Machine-learning estimates, not calculations

crystal, space group, system, theory, result
HfO2, Pca21, Sc on Hf's site next to Ta on Hf's site, surrogate hybrid DFT (HSE06), binding energy (positive if they attract) (Sc_Hf(-1) + Ta_Hf(0) → Sc_Hf–Ta_Hf(-1)) 0.08 eV
4H-silicon carbide, -, Ge-on-C substitution adjacent to F at an interstitial site, ML-estimated hybrid DFT (HSE06), binding energy (positive if they attract) (Ge_C(+1) + F_i(+1) → Ge_C–F_i(+2)) 0.52 eV